Estimates, from a fitted model

Columns: ML-estimated melting temperature T_m [K]; ML-estimated formation enthalpy per atom [eV/atom]; ML-estimated average atomic volume [Å³ per atom]
Rh5Pb3 1368, -0.13, 17.3
CrI4O 669, -0.65, 31
PrZn2 1178, -0.39, 22
MoSr2O5 1706, -2.81, 14.8
C6Cs3FClO 850, -0.81, 23
Gd4InTe3 2009, -1.39, 30
YRh3 1868, -0.52, 16.6
CuI2 649, -0.23, 32
ordered Si0.6Sn0.4 1012, 0.05, 25
TbTl2 1283, -0.43, 26
TlPbBr3 609, -0.96, 33
Rb1.81Cs0.19TeH6 532, -0.32, 20
ZrNb2 2038, -0.05, 19.8
In2CuSe4 1152, -0.55, 26
YBe5 1797, -0.19, 11.6
Cs3LaF6 1155, -3.49, 25
CeMg2 1048, -0.12, 28
Ca2SrP2 1766, -1.33, 28
Zn0.067Pt0.603Se2 1008, -0.33, 22
K3AuCl6 659, -1.49, 29
CuHgMoIO3 1080, -1.14, 19.0
SrHgSiSe4 1157, -1.00, 27
Na2Ca 500, -0.01, 41
In2P5 1058, -0.19, 20
Sn7Ga3 477, -0.04, 25
KSrH3 (space group P21/c) 1006, -0.48, 19.0
InN2 1285, 0.32, 11.8
K8CeO6 1195, -1.92, 20
BrO 270, -0.07, 22
CrSb5Pt10 1367, -0.36, 17.7
MgF (magnesium monofluoride) 1190, -2.74, 12.4
CdAlPS (space group R3m) 1675, -0.82, 22